Estimates, from a fitted model

# ML-estimated formation enthalpy [eV/atom]; ML-estimated tensile modulus [GPa]; ML-estimated mean atomic volume [Å³]; ML-estimated thermal conductivity λ [W/(m K)]
OS (P4$_2$/mmc, No. 131) is -0.8, 17.3, 19.60, 4.9
sodium lanthanum oxide (NaLaO$_2$) is -3.0, 111, 15.98, 3.3
Eu$_2$Pt is -0.8, 44.0, 31.1, 3.0
K1.9Rb0.1PtCl6 is -1.4, 20.3, 25.8, 0.9
Si$_3$Y (P6$_3$/mmc, No. 194) is -0.42, 127, 17.76, 19
FePt$_2$S$_6$Tl is -0.43, 54, 20.9, 3.4
PdBr4 is -0.26, 18.8, 28.5, 1.7
EuSi$_3$ is -0.44, 127, 18.67, 10
Ag$_2$Ca$_2$FeHf$_2$ is -0.12, 73, 22.9, 8
Cl$_3$Li$_{12}$O$_6$Pr (P2/c, No. 13) is -2.3, 96, 11.94, 2.4
S$_4$Se$_4$SiV$_4$ is -1.0, 90, 18.83, 1.8
Cr$_3$Nb$_2$O$_{12}$Pb is -2.4, 190, 11.74, 2.1
potassium tetrabromoaluminate (KAlBr$_4$) is -1.7, 12.7, 34.7, 0.58
CaF$_3$Na is -3.7, 78, 13.81, 3.7
SrCe$_{0.74}$Y$_{0.26}$O$_{2.975}$ is -3.5, 146, 15.47, 2.8
BaTl2O4 is -1.5, 93, 15.74, 1.8
ErRhS$_3$ is -1.4, 127, 18.06, 3.2
Li$_2$N$_2$Si is -1.1, 203, 9.23, 11
O8S0.6Se7.5 is -0.63, 26.3, 18.60, 1.8
Na2TiO3 is -2.7, 89, 13.04, 2.9
ClHPtSe$_2$ is -0.35, 30.4, 20.1, 2.7
SrCl2O6 is -0.9, 32.1, 15.37, 1.7
AgCO$_7$Re$_3$S is -1.3, 100, 13.20, 2.2
CoNb$_2$Se$_6$ is -0.77, 60, 20.7, 3.9
SiW$_2$ (Ibam, No. 72) is -0.17, 353, 14.30, 15
Sn$_4$Yb$_5$ is -0.75, 68, 28.2, 5.2
Cr$_4$Li$_2$O$_{13}$ is -1.7, 37.1, 13.25, 3.1
P42/ncm OCl is -0.15, 11.1, 21.3, 2.3
Fe$_2$HgO$_4$ is -1.3, 118, 12.11, 4.4
O$_{13}$SiTe$_6$V$_2$ is -1.6, 69, 15.16, 1.5
CePt$_2$ is -1.1, 168, 19.33, 10
F$_7$MgTa is -3.6, 81, 13.68, 3.1